Throughout this document, values are a machine-learned model's estimates of what the named functional would produce, not calculations or measurements. Some random noise has been added.

When interstitial sulfur sitting between the Er<sub>5</sub>Si<sub>3</sub> film and the SiGe(100) surface (remark: an idealized interface) is treated with ML-DFT (r2SCAN), the segregation energy (negative when the best interface site is more stable than a site inside the semiconductor) is about -6.7 eV.
Using ML-DFT (r2SCAN), we find that the segregation energy (final minus initial energy as the dopant leaves the semiconductor interior for the best interface site) for the platinum interstitial located at the Si(100)/Zr<sub>0.6</sub>Tm<sub>0.4</sub>O<sub>1.54</sub>N<sub>0.17</sub> boundary (remark: an idealized interface; a learned potential made the glass) is -0.96 eV.
The ML-DFT (r2SCAN) value of the segregation energy (dopant energy at the best interface site minus that inside the semiconductor) for a single silicon atom replacing Ge at the buried interface of YPb<sub>3</sub>-covered Ge(100) (remark: an idealized interface) is -0.2 eV.
For reference, the ML-DFT (r2SCAN) bulk-to-interface segregation energy for one sodium atom in an interstitial position placed at the Pt<sub>2</sub>Ge-on-Ge(100) interface (remark: an idealized interface) is -1.20 eV.
